BaBeAsF (No. 129); ML-r2SCAN meta-GGA; vibrational Helmholtz free energy at 1000 K: -343 meV per atom